ML-DFT-r2SCAN predicts that the (-112) Ag5Ga2Sn2 surface (P-1, #2) has a work function of 4.32 eV. ML-DFT-r2SCAN predicts that Y3Hf9InBW4 (P6_3/mmc, #194) has a bulk modulus of 117 GPa. ML-DFT-r2SCAN predicts that the (10-1) Ni2LaAg5S6 surface (C2/m, #12) (from the bulk band edges) has an ionization potential of 5.29 eV. ML-DFT-r2SCAN predicts that the (001) surface of Cd3Cu2Ag4Sn3Se12 (Cm) (from the bulk band edges) has an ionization potential of 5.08 eV. ML-DFT-r2SCAN gives a dilute solid solution of hafnium in tantalum (Pm-3n, #223) a heat of solution from its element of 0.40 eV. ML-r²SCAN+U and HSE06 predicts that YCrWO6 (C2/c) has a static permittivity of 18.9. ML-DFT-HSE06 gives the (100) Li2Tl2Se3S surface (C2, #5) (from the bulk band edges) an ionization potential of 6.44 eV. ML-r²SCAN+rVV10 predicts that Ca(001) on a Li3PO4(110) substrate (remark: this method failed a lab check) has a work of separation of 0.46 J/m². ML-DFT-r2SCAN gives melt-quenched amorphous Fe–Co–B (82 at.% Fe, 8 at.% Co and 10 at.% B) (remark: a learned potential made the glass) a formation energy of 0.08 eV/atom. ML-DFT-r2SCAN gives YIn2N3 (R3, #146) a shear modulus of 43.8 GPa. ML-r²SCAN with HSE06's shift gives glassy magnesium hafnium tantalum oxide (Hf/(Mg+Hf+Ta) = 0.11, Ta/(Mg+Hf+Ta) = 0.08) (remark: a learned potential made the glass; this method failed a lab check) an estimated Tauc gap of 5.00 eV. ML-DFT-r2SCAN gives Ag3AuZn4 (I4/mmm) an energy of formation of -0.08 eV per atom.